# Approximate values from a learned model for materials that may not exist (not calculations)

We ran ML-DFT-r2SCAN on the (-112) surface plane of Rb₂Ti₄GeCl₂O₁₈ (P-1, triclinic) and found that its surface energy is 0.32 J/m2.

When Eu₃P₂F₄ (C2, monoclinic) is calculated with ML-DFT-HSE06, the estimated energy band gap is 0.00 eV.